Surrogate-model predictions

Task: estimate the estimated r2SCAN+rVV10 result for a film of Pm3̄m PdCu₃(110) on Pm3̄m BaSnO₃(110) (remark: this method failed a lab check: work of separation).
Answer: W_sep 1.6 J/m2

Task: estimate the estimated r2SCAN+rVV10 result for a film of I4/mmm Sr₄P₂O(001) on Fd3̄m La₂Sn₂O₇(100).
Answer: W_sep 2.58 J/m2

Q: What does estimated r2SCAN+rVV10 give for a film of P4/mmm PdHg(110) on Pm3̄m YB₆(111)?
A: The W_sep is 1.62 J/m2.

Task: estimate the estimated r2SCAN+rVV10 result for W5Si3-type Mo₅Si₃(101) covered by Ta(110) (remark: this method has passed no lab check, and failed one on pairs that react).
Answer: W_sep 4.76 J/m2

Q: What does estimated r2SCAN+rVV10 give for a film of Pm3̄m K₃AuO(110) on R3̄m RbYS₂(101̄4)?
A: The W_sep is 0.33 J/m2.

Task: estimate the estimated r2SCAN+rVV10 result for P63/mmc Mg(0001) on Fm-3m ScB12(111).
Answer: W_sep 4.11 J/m2

Q: What does estimated r2SCAN+rVV10 give for P-31m BaSb2O6(10-11) on Cmcm Ta3N5(001)?
A: The W_sep is 2.08 J/m2.

Q: What does estimated r2SCAN+rVV10 give for P-6m2 WN(0001) on Fm-3m PbSe(111) (remark: this method failed a lab check: work of separation)?
A: The W_sep is 1.28 J/m2.

Task: estimate the estimated r2SCAN+rVV10 result for P6/mmm NbB2(10-11) on I41/amd Sn(100).
Answer: W_sep 1.6 J/m2

Q: What does estimated r2SCAN+rVV10 give for a film of R3̄m B₆P(101̄1) on I4₁/a CaZnF₄(101)?
A: The W_sep is 1.87 J/m2.

Q: What does estimated r2SCAN+rVV10 give for a film of R3̄m KSmS₂(101̄4) on F4̄3m ZnTe(110)?
A: The W_sep is 0.38 J/m2.

Q: What does estimated r2SCAN+rVV10 give for a film of P6̄m2 TaN(101̄1) on Cmc2₁ Rb₂S₃(010) (remark: this method failed a lab check: work of separation)?
A: The W_sep is 3.22 J/m2.

Q: What does estimated r2SCAN+rVV10 give for a film of P6̄m2 WC(101̄1) on I4/mmm Y₂BiO₂(101)?
A: The W_sep is 2.31 J/m2.

Task: estimate the estimated r2SCAN+rVV10 result for AgMg(110) on NiSi2(111) (fluorite structure) (remark: this method has passed no lab check, and failed one on pairs that react).
Answer: W_sep 2.08 J/m2

Task: estimate the estimated r2SCAN+rVV10 result for a film of Pmn2₁ Ag₃AsS₄(010) on R3̄m TlSbTe₂(0001).
Answer: W_sep 0.32 J/m2

Task: estimate the estimated r2SCAN+rVV10 result for a film of Fm3̄m Th(111) on Im3̄m Li(111).
Answer: W_sep 1.22 J/m2

Q: What does estimated r2SCAN+rVV10 give for Pnma SrSnO3(010) on Pnma La2TiO5(001)?
A: The W_sep is 1.52 J/m2.

Task: estimate the estimated r2SCAN+rVV10 result for Al-terminated 312 MAX-type Ti₃AlC₂(0001) covered by Zr(0001) (remark: this method has passed no lab check, and failed one on pairs that react).
Answer: W_sep 3.48 J/m2

Q: What does estimated r2SCAN+rVV10 give for a film of Pnma CsPbBr₃(010) on R3̄ BiI₃(011̄2)?
A: The W_sep is 0.38 J/m2.

Task: estimate the estimated r2SCAN+rVV10 result for a film of I4/mmm MoSi₂(001) on P3₁21 IrGe₄(0001).
Answer: W_sep 2.56 J/m2

Q: What does estimated r2SCAN+rVV10 give for a film of Fm3̄m ThSe(100) on F4̄3m ZnTe(110) (remark: this method failed a lab check: work of separation)?
A: The W_sep is 0.73 J/m2.

Task: estimate the estimated r2SCAN+rVV10 result for P6/mmm YSi2(10-10) on I4/mcm Hf2Si(001).
Answer: W_sep 3.82 J/m2

Task: estimate the estimated r2SCAN+rVV10 result for a film of Fm3̄m Au(100) on Pa3̄ PdAs₂(100).
Answer: W_sep 2.02 J/m2

Task: estimate the estimated r2SCAN+rVV10 result for a film of I4/mmm Pt₂Si(112) on Ia3̄ La₂O₃(110) (remark: this method failed a lab check: work of separation).
Answer: W_sep 1.51 J/m2